Approximate values: calculated results with some random noise added.

System: a nearest-neighbor As_Ga–H_i pair in zinc-blende GaAs (F-43m); functional: approximate r2SCAN; binding energy Eb (energy released on pairing) for As_Ga^{0} + H_i^{-1} ⇌ (As_Ga-H_i)^{-1}: about 1.07 eV.
The approximate HSE06 prediction for the binding energy Eb (energy released on pairing) for neutral pair from neutral constituents of Li on Zn's site next to Sn on In's site in InGaZnO4 (P2/m, an ordered alloy) is about 2.92 eV.
In the case of the interface of Al0.0625Ga0.9375As0.5P0.5 with In0.625Ga0.375As0.1875P0.8125, strained to GaAs (001), the ΔEv (Al0.0625Ga0.9375As0.5P0.5 relative to In0.625Ga0.375As0.1875P0.8125) from approximate HSE06+SOC is 0.32 eV.
When scandium sitting on aluminum or gallium sites where the Al0.25Ga0.75As layer meets the underlying GaAs(001) (1.56 × 10¹⁴ atoms per square centimeter) is treated with approximate r2SCAN, the change in band lineup (Al0.25Ga0.75As minus GaAs) is -0.01 eV.
In this work, the 3D migration energy Em (upper bound) for Mo migration by the interstitial mechanism in InGaAs2 (P-4m2, ordered zinc-blende, charge +2, unpaired electrons: 2) (remark: The search reached its limit of time before it had tried every likely hop, so a lower path is likelier than usual; If the spin changes on the way, to 4 unpaired electrons, the barrier in r2SCAN could be as low as 0.62 eV; If the spin changes on the way, to 4 unpaired electrons, the barrier in HSE06 could be as low as 0.62 eV) at the approximate r2SCAN level is 1.25 eV.
We report the approximate r2SCAN (VASP, relaxed, cells: 2) segregation energy E_seg from the bulk for P for Si in plane 1 (site 3, with 2 Ti, 1 Ge and 2 Si as neighbours) at a contact of amorphous Ti0.62(Si,Ge)0.38 on Si0.5Ge0.5, sample 1 as -1.34 eV.
Applied to diffusion of interstitial H in rutile GeO2 (+1 charge state), approximate r2SCAN gives the migration barrier Em in the [0 0 1] direction as about 0.3 eV.
